Surrogate-model predictions

ML-estimated hybrid DFT (HSE06) gives a Li interstitial adjacent to a substitutional vanadium impurity in diamond cubic Si (No. 227) (remark: shallow levels aren't counted) a transition level ε(+2/+1) measured from the VBM of 0.16 eV.
ML-estimated HSE06 predicts that substitutional Y on the Al site directly beside one Te atom in place of a host N atom in wurtzite AlN (remark: shallow levels aren't counted) has a thermodynamic charge transition level (+3/+2) from the valence band of 0.52 eV.
surrogate HSE06 gives one Sr atom in place of a host Y atom directly beside one Ca atom in place of a host Y atom in bixbyite Y2O3 a neutral binding energy of 0.67 eV.
ML-HSE06 predicts that a single W atom replacing Hf next to Be substituting for Hf in monoclinic HfO2 (P21/c) has a binding energy with pair and constituents neutral of 4.89 eV.